Neural-network predictions

ML-r2SCAN+rVV10 with HSE06 band edges gives an orthorhombic Li2PdO2(001)/Cu2MgGeTe4(001) [I-4] heterostructure a valence offset (film less substrate) of -1.2 eV.
ML-r2SCAN and r2SCAN+rVV10 gives Ba10CeThTe2As8 (space group P-1) an electronic permittivity of 9.
ML-r2SCAN+rVV10 with HSE06 band edges gives the ZrSiS–ML SnS2 interface (remark: this method failed a lab check) an electron barrier of 0.3 eV.
ML-r2SCAN predicts that the NiGe/GaAs(001) metal-semiconductor junction has an interface energy of 1.2 J/m².